Surrogate-model predictions

When Lu substituting for Hf as a nearest neighbour of one Mn atom in place of a host Hf atom in m-HfO2 is calculated with ML-estimated HSE06, the binding energy (positive if they attract) (Lu_Hf(-1) + Mn_Hf(+2) → Lu_Hf–Mn_Hf(+1)) is 0.62 eV.